ML estimates for possibly hypothetical materials (not first-principles results)

Q: What does an ML model of a dielectric-dependent hybrid + SOC give for β-Al0.75Ga1.25O3/β-Al0.75In0.5Ga0.75O3 on β-Al0.25Ga1.75O3(−201) (remark: this method failed a lab check)?
A: The electron barrier from the first layer into the second is -0.43 eV.

Q: What does an ML model of a dielectric-dependent hybrid + SOC give for the β-AlGaO₃/β-Ga₁.₇₅In₀.₂₅O₃ interface grown on β-Ga₂O₃(001) (remark: this method failed a lab check)?
A: The electron barrier from the first layer into the second is -1.06 eV.